Ni$_{2}$SnAs (nickel tin arsenide) (space group Pmma) | ML-r2SCAN+rVV10 | absorption of a small sphere in water (700 to 1350 nm) 4.89 μm²/μm³
La-Fe-Al-Ga compound LaFeAl$_{4}$Ga$_{2}$ (space group P4/mmm) | ML-r2SCAN | absorption of a small sphere in water (700 to 1350 nm) 4.43 μm²/μm³
K-Y-Mg-Au compound KYMg$_{2}$Au$_{4}$ (space group P4/mmm) | ML-r2SCAN | absorption of a small sphere in water (700 to 1350 nm) 4.22 μm²/μm³
TaNb$_{2}$Ru$_{5}$Si$_{2}$ (tantalum niobium ruthenium silicide) (space group P4/mbm) | ML-r2SCAN | absorption of a small sphere in water (700 to 1350 nm) 3.28 μm²/μm³
La-Mg-Zn compound La$_{3}$Mg$_{2}$Zn$_{9}$ (space group Immm) | ML-r2SCAN | absorption of a small sphere in water (700 to 1350 nm) 4.28 μm²/μm³
Zn$_{3}$Cu$_{15}$Si$_{4}$Pb$_{2}$ (space group Fm$\bar{3}$m) | ML-r2SCAN | absorption of a small sphere in water (700 to 1350 nm) 3.54 μm²/μm³
Pd$_{3}$NbTe$_{4}$ (palladium niobium telluride) (space group P$\bar{4}$3m) | ML-r2SCAN+rVV10 | absorption of a small sphere in water (700 to 1350 nm) 9.5 μm²/μm³
YTiAl (space group P4/nmm) | ML-r2SCAN | absorption of a small sphere in water (700 to 1350 nm) 5.43 μm²/μm³
Ni-Sn compound NiSn$_{4}$ (space group P3$_{1}$21) | ML-r2SCAN | absorption of a small sphere in water (700 to 1350 nm) 2.43 μm²/μm³
Y$_{2}$InN (yttrium indium nitride) (space group P6$_{3}$/mmc) | ML-r2SCAN | absorption of a small sphere in water (700 to 1350 nm) 7.29 μm²/μm³
LiMg5ZrAl5Rh6 (space group C2) | ML-r2SCAN | absorption of a small sphere in water (700 to 1350 nm) 5.23 μm²/μm³
WP4 (space group C2/c) | ML-r2SCAN | absorption of a small sphere in water (700 to 1350 nm) 2.60 μm²/μm³
Y2Rh3Ir (space group R-3m) | ML-r2SCAN | absorption of a small sphere in water (700 to 1350 nm) 2.94 μm²/μm³
Ga$_{3}$Zn$_{3}$Be$_{4}$Sc$_{3}$Ca$_{3}$ (space group C2/m) | ML-r2SCAN | absorption of a small sphere in water (700 to 1350 nm) 5.79 μm²/μm³
Zr-Ni-Cu compound ZrNiCu (space group P$\bar{6}$2m) | ML-r2SCAN | absorption of a small sphere in water (700 to 1350 nm) 5.25 μm²/μm³
Y5Ag5Ga2 (space group C2/m) | ML-r2SCAN | absorption of a small sphere in water (700 to 1350 nm) 5.98 μm²/μm³
Pt9IrSn2 (space group P4/mmm) | ML-r2SCAN | absorption of a small sphere in water (700 to 1350 nm) 3.20 μm²/μm³
La-Pd-In compound LaPdIn$_{6}$ (space group P4/mmm) | ML-r2SCAN | absorption of a small sphere in water (700 to 1350 nm) 4.50 μm²/μm³
Y$_{2}$FeRhN (yttrium iron rhodium nitride) (space group P4/mmm) | ML-r2SCAN | absorption of a small sphere in water (700 to 1350 nm) 6.20 μm²/μm³
Ca-Sn-Pt-V compound Ca$_{2}$SnPt$_{4}$V$_{3}$ (space group P$\bar{4}$m2) | ML-r2SCAN | absorption of a small sphere in water (700 to 1350 nm) 5.16 μm²/μm³
Ca-Pd compound CaPd$_{3}$ (space group R$\bar{3}$m) | ML-r2SCAN | absorption of a small sphere in water (700 to 1350 nm) 4.68 μm²/μm³
Ca-Pd-Bi compound Ca$_{3}$Pd$_{2}$Bi$_{3}$ (space group Cmcm) | ML-r2SCAN | absorption of a small sphere in water (700 to 1350 nm) 6.83 μm²/μm³
Sr-Y-Sc-In compound Sr$_{3}$Y$_{5}$Sc$_{2}$In$_{5}$ (space group R$\bar{3}$m) | ML-r2SCAN | absorption of a small sphere in water (700 to 1350 nm) 5.21 μm²/μm³
Mn$_{6}$Al$_{5}$Si$_{3}$Ir$_{3}$ (space group I4/mmm) | ML-r2SCAN | absorption of a small sphere in water (700 to 1350 nm) 5.01 μm²/μm³
Nb-Pd-Au compound NbPd$_{6}$Au (space group P4/mmm) | ML-r2SCAN | absorption of a small sphere in water (700 to 1350 nm) 2.83 μm²/μm³
La$_{4}$CSe$_{2}$S (space group P2/m) | ML-r2SCAN+rVV10 | absorption of a small sphere in water (700 to 1350 nm) 19.2 μm²/μm³
Ba5Al5Ga (space group P-6m2) | ML-r2SCAN | absorption of a small sphere in water (700 to 1350 nm) 5.41 μm²/μm³
Ta$_{3}$Ru$_{4}$Ge (tantalum ruthenium germanide) (space group P4/nnc) | ML-r2SCAN | absorption of a small sphere in water (700 to 1350 nm) 4.25 μm²/μm³
Y$_{2}$Sc$_{2}$S (yttrium scandium sulfide) (space group R$\bar{3}$m) | ML-r2SCAN | absorption of a small sphere in water (700 to 1350 nm) 6.83 μm²/μm³
Mg-Hf-La compound MgHfLa (space group I4mm) | ML-r2SCAN | absorption of a small sphere in water (700 to 1350 nm) 3.86 μm²/μm³
Co-Pt compound Co$_{5}$Pt (space group Cmmm) | ML-r2SCAN | absorption of a small sphere in water (700 to 1350 nm) 3.60 μm²/μm³
Rh$_{5}$Au$_{6}$Si (rhodium gold silicide) (space group P2/m) | ML-r2SCAN | absorption of a small sphere in water (700 to 1350 nm) 3.92 μm²/μm³